# Properties predicted by machine learning for possibly hypothetical materials

Within ML-DFT-HSE06, La2BeSiO6 [C2] is found to have a predicted band gap of 5.99 eV. Within ML-DFT-r2SCAN, one indium and one nickel atom with their lattice sites swapped in RaNiIn₂ [#63] (charge: 0) is found to have a site-exchange energy for two neighboring atoms of 1.37 eV.